Machine-learning estimates, not calculations

Compound & Theory & Remark & Work of interfacial separation [J/m2] \\
\hline
film of rhombohedral Sb(0001) on cubic Pt(100) & ML-predicted r2SCAN+rVV10 & - & 2.5 \\
film of hexagonal Hf(10$\bar{1}$1) on tetragonal TaO$_{2}$(100) & ML-predicted r2SCAN+rVV10 & - & 2.8 \\
film of hexagonal MoP(10$\bar{1}$0) on cubic Mg$_{2}$Ge(110) & ML-predicted r2SCAN+rVV10 & this method failed a lab check: work of separation & 1.7 \\
R-3 In6WO12(0001) on P63/mmc WS2(0001) & ML-predicted r2SCAN+rVV10 & - & 0.3 \\